Surrogate-model predictions

compound & method & remark & result \\
\hline
CaTiO$_3$ (001) with a Sn (100) overlayer & estimated r²SCAN+rVV10 & this method failed a lab check: a work of adhesion's change between two substrates & work of interfacial separation per unit area 0.55 J m-2 \\
Fm-3m TaC(100) on I4/mmm WSi2(001) & estimated r²SCAN+rVV10 & - & interface separation energy 3.84 J m-2 \\
Im-3m Fe(110) on Pnma GdScO3(001) & estimated r²SCAN+rVV10 & this method failed a lab check: work of separation & interface separation energy 2.17 J m-2 \\
YCo$_5$ (0001)/NbAs$_2$ (001) & estimated r²SCAN+rVV10 & - & interface separation energy 3.55 J m-2 \\